ML-r²SCAN+rVV10 with HSE06 band edges predicts that Mo(110) on Cu2O(111) (cuprite structure) has an electron barrier of 0.98 eV.
ML-r²SCAN+rVV10 with HSE06 band edges gives Be(0001) on HfSiO4(100) (zircon type) an electron barrier of 2.62 eV.
ML-r²SCAN+rVV10 with HSE06 band edges predicts that Sb(0001) on LiF(110) (rock salt type) has an electron barrier of 6.35 eV.
ML-r²SCAN+rVV10 with HSE06 band edges gives Rh(001) on Li2SiO3(100) (lithium metasilicate type) an electron barrier of 3.35 eV.
ML-r²SCAN+rVV10 with HSE06 band edges gives Zr(0001) on AlPO4(10−12) (berlinite type) an electron barrier of 2.54 eV.
ML-r²SCAN+rVV10 with HSE06 band edges predicts that Rh(001) on ZnAl2O4(001) (spinel type) has an electron barrier of 2.92 eV.
ML-r²SCAN+rVV10 with HSE06 band edges gives Ba(110) on Ti-terminated PbTiO3(100) (tetragonal perovskite type) an electron barrier of 0.16 eV.
ML-r²SCAN+rVV10 with HSE06 band edges gives Na(110) on MgTiO3(10−14) (ilmenite type) an electron barrier of 0.51 eV.